According to ML-r2SCAN with HSE06 band edges, a magnesium-on-gallium substitution (MgGa) in GaN₄PZn₂ (space group I-4) (remark: further charges may be stable) has a (0/-) acceptor level above the valence band of 0.50 eV.
At the ML-r²SCAN level, the GeRu₂Y₂ (11-1) surface (space group C2/c) shows a r²SCAN adsorption energy of O of -2.23 eV.
According to ML-r²SCAN, Y5Si3 on β-Ga2O3(001) has an interface energy of -3.93 J/m2.
According to ML-r²SCAN, langasite-type calcium gallogermanate has a shear modulus of 41.1 GPa.
At the ML-HSE06 + spin-orbit coupling level, the GaSb₀.₃₁₂₅As₀.₆₈₇₅/Ga₀.₆₈₇₅Al₀.₃₁₂₅As interface, strained to GaAs (001) (remark: this method failed a lab check) shows a valence band offset of GaAs₀.₆₈₇₅Sb₀.₃₁₂₅ with respect to Al₀.₃₁₂₅Ga₀.₆₈₇₅As of 0.66 eV.
At the ML-r²SCAN level, YScS3 (space group Cmcm) shows a ΔHf of -2.30 eV atom⁻¹.
According to ML-r2SCAN+rVV10 with HSE06 band edges, C2/m In2Si2O7(010) on P63/mmc SrIn2P2(10-10) has a valence band offset of In₂Si₂O₇ with respect to SrIn₂P₂ of -4.30 eV.
At the ML-r2SCAN+rVV10 level, the NbRh₃(110)/ScB₂(10-11) interface (remark: this method failed a lab check) shows a work of separation W_sep of 4.18 J/m2.
According to ML-r2SCAN+rVV10, the InSiTe₃(0001)/Dy(0001) interface (remark: this method failed a lab check) has a work of separation W_sep of 2.34 J/m2.
At the ML-r²SCAN level, Ag₃Se₂Te₂V (space group Cmm2) shows a static εr of 7.8.
According to ML-HSE06, Ni3Np2O5F2 (space group Cmcm) has an estimated VBM–CBM gap of 2.88 eV.
According to ML-r²SCAN, the (001) surface of ScPdZn2 (space group I4/mmm) has a surface formation energy of 1.51 J/m2.
At the ML-HSE06 level, the Cr₃F₂₄In₂Mn₆ (111) surface (space group P1) (from the bulk band edges) shows an IP of 6.30 eV.
According to ML-r2SCAN+rVV10, amorphous Hf83Ti17 oxide (remark: a learned potential made the glass) has a Young's modulus of 147 GPa.
At the ML-r2SCAN+rVV10 level, the C₁₂HNF₁₀ (100) surface (space group C2) shows a surface formation energy of 0.11 J/m2.
At the ML-r²SCAN level, Hf5ZnAu2 (space group Imm2) shows a ΔHf of -0.32 eV atom⁻¹.
At the ML-r2SCAN+rVV10 level, Rb4Ba4Pd5Au (space group I-4) shows a bulk modulus K of 19.2 GPa.
According to ML-r²SCAN, PdPt₃Rh₂ (space group P4/mmm) has a shear modulus of 93 GPa.
At the ML-RPBE level, the BiGa₃Hf₃Ir₃Rh₅Sb (103) surface (space group I-4m2) shows an E_ads(H) from RPBE of -0.48 eV.
At the ML-r²SCAN level, Cl₅Cs₄K (space group R-3m) shows an effective mass of electrons of 0.44 m0.
At the ML-r2SCAN with HSE06's shift level, amorphous titanium silicon zirconium oxide (Ti₀.₄₇Si₀.₄₁Zr₀.₁₂O₂) (remark: a learned potential made the glass; this method failed a lab check) shows an estimated Tauc bandgap Eg of 4.41 eV.
According to ML-HSE06 on a learned potential's paths, Al migration by the vacancy mechanism in Al4SbP3 (space group P-43m) (charge: 3, path: the easiest) has a migration barrier Em of 1.47 eV.
According to ML-r²SCAN, the GdNaP₂S₆ (101) surface (space group P-1) (from the bulk band edges) has an IP of 6.06 eV.
According to an ML model of the study of adsorption in HSE06 (starting from r2SCAN's structures), the C₅InPaRh₄Y₂ (0001) surface (space group P6₃/mmc) has a hybrid-DFT (HSE06) adsorption energy for *N of 0.15 eV.
At the ML-r2SCAN+rVV10 level, P63/mmc GaS(0001) on P-3m1 Sb2Te(0001) (remark: this method failed a lab check) shows a work of separation W_sep of 0.26 J/m2.
At the ML-r²SCAN level, Rb3LiTl4Sn4Se16 (space group C2) shows an ε_elec from r2SCAN of 6.21.
At the ML-r²SCAN level, the CaMgO₈Sn₃ (0001) surface (space group R-3m) shows an IP of 5.01 eV.
According to ML-r²SCAN, largely disordered ReTl on amorphous HfO2 (remark: a learned potential made the glass; this method failed a lab check) has an effective gate work function φm,eff of 4.07 eV.
According to ML-r2SCAN+rVV10, the PtSn₂(111)/cubic SrZrO₃(110) interface (remark: this method failed a lab check) has a work of separation W_sep of 0.80 J/m2.
At the ML-r2SCAN+rVV10 level, a film of Pd(111) on TiO₂(110) (rutile type) (remark: this method failed a lab check) shows a work of separation W_sep of 1.09 J/m2.
At the ML-HSE06 + spin-orbit coupling level, the Ge/Ge₀.₅₉₃₇₅Si₀.₄₀₆₂₅ interface, strained to Si₀.₅Ge₀.₅ (001) (remark: this method failed a lab check) shows a conduction band offset of Si₀.₄₀₆₂₅Ge₀.₅₉₃₇₅ with respect to Ge of -0.16 eV.
According to ML-PBEsol, Sb₃Y₅ (space group P6₃/m) has an intrinsic resistivity at 300 K of 86 uOhm cm.